Neural-network predictions for materials that may not exist (not simulated directly).

[ML-r2SCAN meta-GGA] monoclinic In2RaF8 (C2/m): r2SCAN gap without the coupling = 4.59 eV
[ML-r2SCAN meta-GGA] Tl4Sn8Cl21F7 (Cmmm): r2SCAN gap without the coupling = 3.14 eV
[ML-r2SCAN meta-GGA] tetragonal WBaS4 (I41/a): r2SCAN gap without the coupling = 1.87 eV
[ML-r2SCAN meta-GGA] triclinic BaAs2Se4 (P1): r2SCAN gap without the coupling = 1.30 eV
[ML-r2SCAN meta-GGA] K2PbO3 (Cmcm): r2SCAN gap without the coupling = 1.72 eV
[ML-r2SCAN meta-GGA] triclinic PuY6I10 (P-1): r2SCAN gap without the coupling = 0.28 eV
[ML-r2SCAN meta-GGA] triclinic Ba2ScCsF8 (P-1): r2SCAN gap without the coupling = 6.90 eV
[ML-r2SCAN meta-GGA] triclinic C16H10BrNO2 (P-1): r2SCAN gap without the coupling = 2.27 eV
[ML-r2SCAN meta-GGA] trigonal NiI2 (P-3m1): r2SCAN gap without the coupling = 1.25 eV
[ML-r2SCAN meta-GGA] triclinic AlAgBa2Te5 (P1): r2SCAN gap without the coupling = 1.00 eV
[ML-r2SCAN meta-GGA] triclinic MnGe3Br4Cl4 (P-1): r2SCAN gap without the coupling = 2.90 eV
[ML-r2SCAN meta-GGA] triclinic C8H18I4Si2 (P-1): r2SCAN gap without the coupling = 3.13 eV
[ML-r2SCAN meta-GGA] rhombohedral Bi2AuK2Cs3 (R-3m): r2SCAN gap without the coupling = 1.08 eV
[ML-r2SCAN meta-GGA] PrVO4 (C2/c) (remark: 4f levels left out): r2SCAN gap without the coupling = 3.54 eV
[ML-r2SCAN meta-GGA] triclinic H12Pb4C4ICl (P-1): r2SCAN gap without the coupling = 2.68 eV
[ML-r2SCAN meta-GGA] tetragonal AuFr2Br7 (I4/mmm): r2SCAN gap without the coupling = 1.27 eV